Estimated by a model fitted to DFT

## CoSi(110) grown on Mo3Si(110)
estimated r²SCAN+rVV10 results
interface separation energy: 4.76 J/m2

## β-Co(110) grown on InAs(110)
estimated r²SCAN+rVV10 results
remark: this method failed a lab check: work of separation
interface separation energy: 2.38 J/m2